{"formula": "CsYbCl₃", "sg": "Pm-3m", "xc": "ML-r²SCAN+rVV10 shifted to the HSE06 gap", "estimated energy difference ΔE (absorption onset minus band gap) [eV]": 0.22}
{"formula": "BaCaTi2N4", "sg": "P4mm", "case": "at 300 K", "xc": "ML-r2SCAN", "frequency ω at which the normalized cumulative κL reaches 90% [1/cm]": 486}
{"formula": "Pt7Si2Sn", "sg": "I4/mmm", "xc": "ML-r2SCAN", "D(EF) [per eV per atom]": 0.28}
{"formula": "SrLi3Co4P5O19", "sg": "P-1", "xc": "ML-r²SCAN+U shifted to the HSE06 gap", "real part of the complex refractive index at 589 nm": 1.7}
{"formula": "amorphous niobium-gallium-hydrogen (38 at.% Nb, 16 at.% Ga and 46 at.% H, ρ = 2.379 g/cm³)", "xc": "ML-r²SCAN+rVV10", "remark": "a learned potential made the glass", "average bond length [angstrom]": 2.17}
{"formula": "GdBiTe₃", "sg": "P2₁/m", "xc": "ML-r²SCAN+rVV10 shifted to the HSE06 gap", "lowest photon energy with direct absorption coefficient α_dir ≥ 1 μm⁻¹ [eV]": 1.7}
{"formula": "Cu₃Ir₈", "sg": "C2/m", "xc": "ML-r2SCAN", "maximum local magnetic moment [μB]": 0.30}
{"formula": "Sr₃Ca₅", "sg": "Cmmm", "xc": "ML-r2SCAN", "vF,rms [×10⁵ m/s]": 3.8}
{"formula": "Mg₃GeO", "sg": "Pnma", "xc": "ML-r²SCAN+rVV10", "maximum phonon gap [1/cm]": 3}
{"formula": "CaMn(CO₃)F₂", "sg": "P6₃/m", "case": "for T = 300 K", "xc": "ML-r²SCAN+U", "constant-volume volumetric heat capacity ρc_v [MJ/(m³ K)]": 2.5}
{"formula": "Sc2NbRh", "sg": "P4/mmm", "xc": "ML-r2SCAN", "−ε′/ε″ (633 nm)": 0.4}
{"formula": "MoO₃(100) with a TiSb₂(101) overlayer", "xc": "ML-r²SCAN+rVV10", "shortest nearest-neighbour distance across the interface [angstrom]": 1.9}
{"formula": "amorphous Ge50Sb26As4S20", "xc": "ML-r²SCAN+rVV10", "remark": "a learned potential made the glass", "average bond length [angstrom]": 2.54}
{"formula": "Ba₆Ir₂Sc", "sg": "R3", "xc": "ML-r2SCAN", "E_coh with spin-orbit coupling [eV per atom]": 3.4}
{"formula": "Sc₃Ru₂ZrGa₃", "sg": "P-62m", "xc": "ML-r2SCAN", "imaginary part of the interband dielectric function at 3 eV": 17}
{"formula": "LiCuGe", "sg": "P-6m2", "xc": "ML-r2SCAN", "CIELAB lightness": 77}